# Predictions of a model fitted to DFT for possibly hypothetical materials

Compound; Symmetry; Method; Electron effective mass [m_e]
rhombohedral Mn2CrTi3(VO4)6; R3, rhombohedral; ML-r2SCAN+U; 10.9
monoclinic Mg2Zn2In2HgS8; C2, monoclinic; ML-r2SCAN+rVV10; 0.238
monoclinic Na6La3BiSb2Se12; P2_1, monoclinic; ML-r2SCAN+rVV10; 0.65
trigonal K2NpBr6; P-31m, trigonal; ML-r2SCAN+rVV10; 25.4
triclinic Mn2SiGeO8; P-1, triclinic; ML-DFT (r2SCAN); 1.88
monoclinic Cs2Na2NpTe4; C2/m, monoclinic; ML-r2SCAN+rVV10; 7.0
triclinic C4H7ONICl; P-1, triclinic; ML-r2SCAN+rVV10; 4.2
monoclinic RbHg2F7; C2/c, monoclinic; ML-DFT (r2SCAN); 3.7
monoclinic FeNiSn2F10; C2/c, monoclinic; ML-r2SCAN+U; 1.97
Rb6Ni3Ge3Te6S5; C2/m; ML-r2SCAN+rVV10; 2.38
orthorhombic Y2Ti3O9; Pmc2_1, orthorhombic; ML-r2SCAN+U; 1.85
monoclinic BaMgWO5; P2_1/c, monoclinic; ML-r2SCAN, without spin-orbit coupling, over all directions; 2.23
tetragonal Cs10Zr2Cd5Sn3Te20; P4nc, tetragonal; ML-r2SCAN+rVV10; 0.80
monoclinic SrAs2O6; C2/m, monoclinic; ML-DFT (r2SCAN); 0.48
orthorhombic Li2P2S6; P222_1, orthorhombic; ML-DFT (r2SCAN); 1.64
triclinic Cd2Ni3O8; P-1, triclinic; ML-r2SCAN+U; 2.21